Estimates, from a fitted model

For each compound: ML-estimated bulk modulus B [GPa]; ML-estimated ΔH_f [eV per atom]; ML-estimated Young's modulus [GPa]
C3N, 40.2 0.19 84
MgH, 43.4 -0.12 65
YPt3P, 170 -1.1 165
ZnSb2S4, 25.3 -0.46 36.3
Pd1.7F0.3TiAl, 151 -0.9 128
TiP2, 151 -0.9 238
Mo4C3, 320 -0.18 435
C0.99B0.01, 425 -0.02 1065
Ru2Si, 251 -0.38 292
Li2Be3Zn2F12 (P2_13, No. 198), 49.3 -3.2 67
Mg0.88Fe0.12O, 163 -2.9 267
BaEuSi2, 39.1 -0.62 64
Fe2MnC, 185 -0.02 241
SrLa2F8, 84 -4.4 99
Sb2.18As1.82, 44.2 -0.04 70
Mn3CuGa8, 89 -0.17 133